None of the values below was calculated or measured; each is a machine-learned estimate of what the named method would yield. Some random noise has been added.

Based on ML-estimated DFT-r2SCAN, the bulk-to-interface segregation energy for sulfur occupying one Ge site located at the Ge (100)/Y3Si5 (AlB2 type with ordered vacancies) boundary (remark: an idealized interface) is estimated at -4.2 eV.
Within the ML-estimated DFT-HSE06 approximation, the cumulative binding energy for the vacancy-dopant cluster Be2P2V in diamond cubic Si (Fd3̄m, cubic) (remark: all defects neutral) takes the value 6.4 eV.
ML-estimated DFT-r2SCAN | interstitial palladium placed at the amorphous In0.9P0.1O1.6-on-Si (100) interface (remark: an idealized interface; a learned potential made the glass) | dopant segregation energy | -0.96 eV
In the ML-estimated DFT-HSE06 description of a vacancy of Zn next to Ga on Zn's site in zinc-blende ZnS (F-43m), the pair binding energy for neutral defects (positive means attraction) is about 3.49 eV.
The ML-estimated DFT-HSE06 association energy (energy cost of separating the pair) for neutral pair from neutral constituents for the tantalum-tin pair (Ta_La–Sn_La) in hexagonal lanthana (P-3m1) is about 1.2 eV.
Within the ML-estimated DFT-HSE06 approximation, the binding energy (positive if they attract) (between neutral defects) for Si on S's site next to interstitial C in zinc-blende ZnS (F-43m) takes the value 3.4 eV.
We consider oxygen at an interstitial site bound to a vacant site bordered by three B in substitutional positions in diamond cubic Si (Fd-3m) (remark: all defects neutral), for which the ML-estimated DFT-HSE06 interstitial-to-cluster binding energy is 2.12 eV.
Note on substitutional tellurium on the Si site at an interface site in the HfRu (relaxed from COD 1538250)/Si (100) stack (remark: an idealized interface): bulk-to-interface segregation energy with ML-estimated DFT-r2SCAN is about -1.3 eV.
Using ML-estimated DFT-r2SCAN, we find that the relaxed separation work (lower of the values for leaving the impurity on the film or on the substrate) for Pt (111) deposited over 2.1e14 phosphorus atoms per square centimetre on AlF3 (01-12) (rhombohedral trifluoride type) (remark: not checked against measurements) is 0.0 J m⁻².
In the case of Na (110) bonded to BaO (001) (rock salt type) with 13.1 atoms of hydrogen per square nanometre in between (remark: this method failed a lab check: a work of adhesion's change between two substrates), the relaxed adhesion energy (work per area to split the interface, minimized over which surface keeps the impurity) from ML-estimated r2SCAN+rVV10 is about 0.7 J m⁻².
If ML-estimated DFT-r2SCAN is used for the ZrPt3/Si (111) heterointerface hosting a single platinum interstitial (remark: an idealized interface), the resulting interfacial dopant segregation energy is -2.6 eV.
With ML-estimated DFT-HSE06, the Eb (neutral defects, isolated defects minus complex) for an aluminum–niobium defect pair (Al_i–Nb_Y) in cubic yttrium(III) oxide is 0.30 eV.
